Estimated by a model fitted to DFT

m-hafnia, Be interstitial neighboring a H interstitial by estimated HSE → binding energy (positive if they attract) (Fermi level at the host's own trapped hole's level) -0.31 eV
4H-silicon carbide, Co replacing C neighboring Ga replacing Si by estimated HSE (remark: shallow levels aren't counted) → transition level above valence band (0/-1) 1.97 eV
Si2N2O (space group Cmc21), Cd on Si's site next to interstitial Ni by ML-predicted HSE (remark: shallow levels aren't counted) → transition level above valence band (-1/-2) 4.28 eV
rhombohedral perovskite LAO, F replacing O neighboring Lu replacing La by ML-predicted HSE → binding energy (positive if they attract) (between neutral defects) 0.06 eV
TiSi2 (titanium disilicide) (space group Fddd, no. 70), vacancy-mediated Re diffusion on the Si sublattice, C54 by ML-r²SCAN → migration barrier 1.67 eV
α-quartz silicon dioxide, P replacing Si neighboring Y replacing Si by ML-HSE (remark: shallow levels aren't counted) → transition level above valence band (+1/0) 1.15 eV
InGaZnO4 (IGZO) (space group P2/m, no. 10), Ag replacing Zn neighboring P replacing Ga, ordered alloy by surrogate HSE → binding energy (positive if they attract) (Fermi level at the valence band's top) 0.01 eV
wurtzite ZnO (space group P63mc), interstitial Cu next to interstitial K by ML-estimated HSE (remark: shallow levels aren't counted) → transition level above valence band (+3/+2) 0.41 eV